# Properties predicted by machine learning for possibly hypothetical materials

* Ni6Ge2As (space group Pmm2), (001) surface: ML-r²SCAN γ_surf 1.38 J/m²
* Zr3Bi on amorphous HfSiO4: ML-r²SCAN (remark: a learned potential made the glass; this method failed a lab check) eWF 3.95 eV